Task: estimate the ML-r2SCAN meta-GGA result for neutral V_Al in epsilon-Fe5Al8 (under aluminum-rich conditions).
Answer: E_f 0.96 eV

Q: What does ML-r2SCAN meta-GGA give for neutral V_O in H6C2SeO (P-1, triclinic) (under oxygen-rich conditions)?
A: The E_f is 2.65 eV.

Q: What does ML-r2SCAN meta-GGA give for a neutral O vacancy in Al3O4(OH) (C2) (O-rich)?
A: The E_f is 5.67 eV.

Q: What does ML-r²SCAN+U give for neutral V_O in NdH3C6O12 (P-1, triclinic) (under oxygen-rich conditions)?
A: The E_f is 3.41 eV.

Task: estimate the ML-r²SCAN+rVV10 result for neutral V_Te in ordered Ba0.75Ca0.25Te (P2/c, monoclinic) (under tellurium-rich conditions).
Answer: E_f 4.53 eV

Q: What does ML-r²SCAN+rVV10 give for neutral V_S in Y3GaS2 (Immm, orthorhombic) (under sulfur-rich conditions)?
A: The E_f is 5.23 eV.

Q: What does ML-r2SCAN meta-GGA give for neutral V_Ti in ordered Ti0.5Zr0.5O2 (Cmmm, orthorhombic) (under titanium-rich conditions)?
A: The E_f is 14.83 eV.

Task: estimate the ML-r²SCAN+rVV10 result for a neutral Ag vacancy in NaAgGa2Te4 (I-4) (Ag-rich).
Answer: E_f 0.55 eV

Q: What does ML-r²SCAN+rVV10 give for neutral V_Te in K2MnTe2 (Ibam, orthorhombic) (under tellurium-rich conditions)?
A: The E_f is 3.79 eV.

Task: estimate the ML-r²SCAN+rVV10 result for neutral V_S in C2H5RbN3O4AsS (P-1, triclinic) (under sulfur-rich conditions).
Answer: E_f 1.03 eV

Task: estimate the ML-r2SCAN meta-GGA result for neutral Vac_O in vanadium ferrite (Imma, orthorhombic) (under oxygen-rich conditions).
Answer: E_f 4.69 eV

Q: What does ML-r2SCAN meta-GGA give for neutral V_O in LaGdHf2O7 (Imma, orthorhombic) (under oxygen-rich conditions)?
A: The E_f is 6.46 eV.